Calculated results with some random noise added

Task: estimate the approximate HSE06 result for a F_O-Sc_Hf pair in monoclinic hafnium oxide [No. 14] (remark: at or just beyond a band edge in HSE06).
Answer: ε(-1/-2) − Ev 6.02 eV